Machine-learning estimates, not calculations

## Pm-3m Sr3BiN(110) on P-4m2 AlInAs2(100) [zincblende (110)]
estimated r2SCAN+rVV10 results
work of separation: 0.8 J/m²

## P4/mbm Ta3B2(110) on P63/mmc AuSn(10-11)
estimated r2SCAN+rVV10 results
work of separation: 3.2 J/m²

## Rh2P(111) [Fm-3m]/InSb(100) [F-43m] interface
estimated r2SCAN+rVV10 results
remark: this method failed a lab check: work of separation
work of separation: 1.6 J/m²

## Sn(100) [I41/amd]/CaBr2(010) [Pnnm] interface
estimated r2SCAN+rVV10 results
remark: this method failed a lab check: work of separation
work of separation: 0.2 J/m²

## Ni2Si(101) [Pnma]/In(001) [I4/mmm] interface
estimated r2SCAN+rVV10 results
work of separation: 2.3 J/m²

## Ta5Si3(110) [I4/mcm]/IrAs3(110) [Im-3] interface
estimated r2SCAN+rVV10 results
remark: this method failed a lab check: work of separation
work of separation: 3.8 J/m²

## Mo(110) [Im-3m]/Hf2S(10-10) [P63/mmc] interface
estimated r2SCAN+rVV10 results
work of separation: 3.7 J/m²

## RuAl(110) [Pm-3m]/Ba2SnO4(001) [I4/mmm] interface
estimated r2SCAN+rVV10 results
remark: this method failed a lab check: work of separation
work of separation: 0.7 J/m²

## TaO2(100) [P42/mnm]/Sr3GaN3(0001) [P63/m] interface
estimated r2SCAN+rVV10 results
remark: this method failed a lab check: work of separation
work of separation: 1.2 J/m²

## P41212 Ti5Si4(001) on I41/amd Mg2NF(001)
estimated r2SCAN+rVV10 results
remark: this method failed a lab check: work of separation
work of separation: 1.6 J/m²

## Pnma Fe3C(010) on P63/mmc Zn(0001)
estimated r2SCAN+rVV10 results
work of separation: 3.3 J/m²

## Cu(100) [Fm-3m]/HfZrO4(001) [P-1] [baddeleyite (001)] interface
estimated r2SCAN+rVV10 results
remark: this method failed a lab check: work of separation
work of separation: 1.4 J/m²

## ZrSiS(001) [P4/nmm]/PtGe(001) [Pnma] interface
estimated r2SCAN+rVV10 results
work of separation: 0.8 J/m²

## Ta5Si3(110) [I4/mcm]/RuB2(001) [Pmmn] interface
estimated r2SCAN+rVV10 results
work of separation: 5.2 J/m²

## MoP(10-10) [P-6m2]/SrMg2As2(0001) [P-3m1] interface
estimated r2SCAN+rVV10 results
remark: this method failed a lab check: work of separation
work of separation: 1.1 J/m²

## W(110) [Im-3m]/SrSnO3(010) [Pnma] interface
estimated r2SCAN+rVV10 results
remark: this method failed a lab check: work of separation
work of separation: 3 J/m²

## Ba(110)/LiYF4(101) interface
estimated r2SCAN+rVV10 results
remark: this method failed a lab check: a work of adhesion's change between two substrates
work of separation: 0.5 J/m²

## MoB2(10-14) [R-3m]/TaIrTe4(001) [Pmn21] interface
estimated r2SCAN+rVV10 results
work of separation: 0.9 J/m²

## Bi2O2Te(103) [I4/mmm]/ZnSe(110) [F-43m] interface
estimated r2SCAN+rVV10 results
work of separation: 0.5 J/m²

## ScB2(10-11) [P6/mmm]/Cu3Sn(021) [Pmmn] interface
estimated r2SCAN+rVV10 results
work of separation: 2.6 J/m²

## R-3m Pt2Te3(0001) on Pm-3n Nb3Ge(100)
estimated r2SCAN+rVV10 results
work of separation: 2.1 J/m²

## Al(110) [Fm-3m]/InS(010) [Pnnm] interface
estimated r2SCAN+rVV10 results
remark: this method failed a lab check: work of separation
work of separation: 1.2 J/m²

## P21/c MoO2(100) on R-3m RbErS2(10-14)
estimated r2SCAN+rVV10 results
remark: this method failed a lab check: work of separation
work of separation: 0.9 J/m²

## Ta(110) on NiSi(210) (MnP structure)
estimated r2SCAN+rVV10 results
remark: this method has passed no lab check, and failed one on pairs that react
work of separation: 4.2 J/m²

## InTe(111) [Fm-3m]/Ni3Ge(111) [Pm-3m] interface
estimated r2SCAN+rVV10 results
work of separation: 1.9 J/m²

## ZnSe(110) [F-43m]/KErTe2(10-14) [R-3m] interface
estimated r2SCAN+rVV10 results
work of separation: 0.3 J/m²

## Fd-3m Ge(110) on P-3m1 CaZn2As2(10-11)
estimated r2SCAN+rVV10 results
work of separation: 0.8 J/m²

## V3Ge(111) [Pm-3n]/CuS(0001) [P63/mmc] interface
estimated r2SCAN+rVV10 results
work of separation: 4.5 J/m²

## Ti5Si4(101) [P41212]/Mo3B2(100) [P4/mbm] interface
estimated r2SCAN+rVV10 results
work of separation: 4.9 J/m²

## Pnma Ru4Si3(001) on R-3c CaCO3(10-11)
estimated r2SCAN+rVV10 results
remark: this method failed a lab check: work of separation
work of separation: 0.8 J/m²

## Pb(111) [Fm-3m]/CuBSe2(110) [I-42d] interface
estimated r2SCAN+rVV10 results
remark: this method failed a lab check: work of separation
work of separation: 0.4 J/m²

## Cu(110) [Fm-3m]/LaMg2(111) [Fd-3m] interface
estimated r2SCAN+rVV10 results
work of separation: 2.6 J/m²